{"formula": "Ti2Si3Ag10Hg5S20", "sg": "P-4, tetragonal", "xc": "ML-r2SCAN+rVV10", "Young's modulus [GPa]": 38.0}
{"formula": "BaCaScSbO6", "sg": "F-43m, cubic", "xc": "ML-r2SCAN meta-GGA", "Young's modulus [GPa]": 232}
{"formula": "ScAl5ReGePt4", "sg": "Pbam, orthorhombic", "xc": "ML-r2SCAN meta-GGA", "Young's modulus [GPa]": 183}
{"formula": "Ca16MnGe3S20", "sg": "C2/c", "xc": "ML-r2SCAN meta-GGA", "Young's modulus [GPa]": 91}
{"formula": "Ir7Cd", "sg": "P-6m2, hexagonal", "xc": "ML-r2SCAN meta-GGA", "Young's modulus [GPa]": 347}
{"formula": "K3U4O12", "sg": "P2/m", "xc": "ML-r2SCAN+U", "Young's modulus [GPa]": 148}
{"formula": "BaCaS2", "sg": "Pmmn, orthorhombic", "xc": "ML-r2SCAN+rVV10", "Young's modulus [GPa]": 78}
{"formula": "CsMn4Si3", "sg": "P4/mmm", "xc": "ML-r2SCAN+rVV10", "Young's modulus [GPa]": 70}
{"formula": "Ca6Hf3FeAg9Rh2", "sg": "P63/mmc", "xc": "ML-r2SCAN meta-GGA", "Young's modulus [GPa]": 74}
{"formula": "ScSbSe3", "sg": "R3m, rhombohedral", "xc": "ML-r2SCAN meta-GGA", "Young's modulus [GPa]": 53}
{"formula": "Sc2Cr3O12", "sg": "Pbcn", "xc": "ML-r2SCAN meta-GGA", "Young's modulus [GPa]": 60}
{"formula": "AlO(OH)", "sg": "R3m, rhombohedral", "xc": "ML-r2SCAN+U+rVV10", "Young's modulus [GPa]": 193}